Formula, Space group, Theory, Remark, Result
cubic Hf2Ga9Pd, Pm-3n, ML-DFT-r2SCAN, -, estimated band gap Eg 0.00 eV
monoclinic Al3Ga12Ag2Sn3, Cm, ML-DFT-r2SCAN, -, plasma frequency 4.96 eV
amorphous Si75Ta25 oxynitride with 11% N, -, ML-DFT-r2SCAN, a learned potential made the glass, estimated gap with tail states 2.94 eV
monoclinic C8H5NO8U, C2/c, ML-r²SCAN+rVV10, without LO-TO splitting, highest Γ-point phonon frequency 3448 cm^-1
tetragonal V2O2ClF, I4/m, ML-r²SCAN+U and HSE06, -, ion-clamped dielectric constant 3.81
Rb2Ga2O(LaO3)2, P-4m2, ML-DFT-HSE06, -, estimated band gap Eg 4.84 eV
orthorhombic Al3GeCN3, Pmn21, ML-DFT-r2SCAN, -, ΔHf -1.03 eV atom⁻¹
CrIn3NiSn2Au3, R-3, ML-DFT-HSE06, -, estimated band gap Eg 0.00 eV
P63/mmc BaAgSb(0001) on P42/mnm SnO2(100), -, ML-r²SCAN+rVV10 with HSE06 band edges, -, VBO (BaAgSb relative to SnO2) 3.71 eV
orthorhombic Rb2Se3 (010) on olivine-type Ca2GeO4 (101), -, ML-r²SCAN+rVV10 with HSE06 band edges, -, VBO (Rb2Se3 relative to Ca2GeO4) 1.91 eV
AuOs on amorphous ZrO2, -, ML-DFT-r2SCAN, a learned potential made the glass; this method failed a lab check, "effective gate work function φm,eff 4.62 eV"
orthorhombic Ni3Zr4Hf, Immm, ML-DFT-r2SCAN, -, estimated band gap Eg 0.00 eV
monoclinic Ta24VW7, Cm, ML-DFT-r2SCAN, -, shear modulus G 74 GPa
HoPtAs, P63/mmc, ML-DFT-HSE06, 4f levels left out, estimated band gap Eg 0.00 eV
"interface of β-Ga1.75In0.25O3 with β-AlGa0.5In0.5O3, (−201) orientation, at the in-plane lattice constant of β-Al1.25Ga0.75O3", -, an ML model of a dielectric-dependent hybrid with spin–orbit coupling, this method failed a lab check, CBO (β-AlIn0.5Ga0.5O3 relative to β-In0.25Ga1.75O3) 0.29 eV
monoclinic HfMnNi2Bi5, P21/m, ML-r²SCAN+rVV10, -, estimated band gap Eg 0.00 eV